Estimated by a model fitted to DFT

compound	symmetry	system	method	E$_b$ (energy cost of separating the pair) for Al$_{Zr}^{-}$ + Si$_{Zr}^{2-}$ → (Al$_{Zr}$–Si$_{Zr}$)$^{3-}$ [eV]
monoclinic ZrO2	P21/c	Al on Zr's site next to Si on Zr's site	ML-estimated HSE06	0.14